Output of a DFT surrogate for materials that may not exist

[ML-HSE06] Hf2Sc2Ba4O11 (space group Ima2, orthorhombic): predicted electronic band gap = 4.34 eV
[ML-HSE06] GaScY2S6 (space group R3, rhombohedral): predicted electronic band gap = 2.57 eV
[ML-HSE06] Sn2Pb2Te5 (space group C2/c, monoclinic): predicted electronic band gap = 0.00 eV
[ML-DD-RSH-CAM with spin-orbit coupling] AuAlS2 (space group Pna21): predicted electronic band gap = 2.91 eV
[ML-HSE06] C8H6F2O4 (space group P21/c, monoclinic): predicted electronic band gap = 4.38 eV
[ML-HSE06] GeCl4 (space group P21/c): predicted electronic band gap = 5.61 eV
[ML-HSE06] Zn2AgCaF8 (space group I-4m2, tetragonal): predicted electronic band gap = 2.43 eV
[ML-G0W0 with spin-orbit coupling] Cd2MgCa7O10 (space group Cm, monoclinic): predicted electronic band gap = 4.71 eV
[ML-HSE06] ordered LaGa0.8In0.2Sb2 (space group P1, triclinic): predicted electronic band gap = 0.00 eV
[ML-HSE06] MnFr4Sb2Br12 (space group R-3m, rhombohedral): predicted electronic band gap = 2.73 eV
[ML-HSE06+D3] Sc2Ba2Se5 (space group P-1, triclinic): predicted electronic band gap = 2.12 eV
[ML-HSE06] ZrZnO3 (space group R-3c, rhombohedral): predicted electronic band gap = 5.20 eV
[ML-HSE06] Ag4YFr3N6O20 (space group Cm, monoclinic): predicted electronic band gap = 3.80 eV
[ML-HSE06] NbTi3S8 (space group R-3m, rhombohedral): predicted electronic band gap = 0.00 eV
[ML-HSE06] C4H8F4MoN2O4Cd (space group P3121, trigonal): predicted electronic band gap = 4.58 eV
[ML-HSE06] GaNa3As2 (space group Ibam, orthorhombic): predicted electronic band gap = 1.33 eV
[ML-HSE06] V4IrO8 (space group C2/m, monoclinic): predicted electronic band gap = 0.88 eV
[ML-HSE06] ordered Rb0.5Na0.5DyO2 (space group P63/mmc, hexagonal) (remark: 4f levels left out): predicted electronic band gap = 5.36 eV
[ML-HSE06] Cu2O2F (space group C2/c): predicted electronic band gap = 1.19 eV
[ML-HSE06] HfAgCl5 (space group Immm, orthorhombic): predicted electronic band gap = 3.61 eV
[ML-HSE06] TiTaHf2AmO10 (space group Cmcm, orthorhombic): predicted electronic band gap = 2.92 eV
[ML-HSE06] ordered YGa0.125Al0.875O3 (space group Pm-3m, cubic): predicted electronic band gap = 5.40 eV
[ML-HSE06] Na4Ca2SiGeO8 (space group Cm): predicted electronic band gap = 4.98 eV
[ML-QSGW] Zn2BeSi3As6 (space group Pna21, orthorhombic): predicted electronic band gap = 2.22 eV